Neural-network predictions for possibly hypothetical materials

With ML-r2SCAN with HSE06 band edges, we obtain for Na on Ge's site in Na2GeO3 (space group Cmc21) (remark: further charges may be stable) a (−1/0) acceptor level above the valence band of 2.71 eV.
With ML-r2SCAN+rVV10 with HSE06 band edges, we obtain for monolayer MoSSe (S side down) on Hf(0001) (remark: this method failed a lab check) a Schottky barrier height for electrons of 0.80 eV.
Calculations on CrGa2Ni12Ge (space group Pmc21) with ML-r²SCAN yield a plasma energy ħω_p of 2.23 eV.
Calculations on ScPtAu(2 1 0) (space group Pnma) with ML-BEEF-vdW, on RPBE's structures yield an E_ads(H) from BEEF-vdW of -0.20 eV.
Calculations on Li2Te2O5 (space group P21) with ML-r²SCAN yield a G-modulus of 19.2 GPa.
With ML-r²SCAN, we obtain for the GaN(0001)/LaSi2 interface an areal energy density of the interface of 0.67 J m⁻².
Calculations on ZnAl3BO7 (space group C2) with ML-HSE06 with spin-orbit coupling where it matters, over all directions yield an electron band mass of 0.46 mₑ.
Calculations on TiFe4GeO8 (space group Fd-3m) with ML-r2SCAN+U yield a compression modulus of 189 GPa.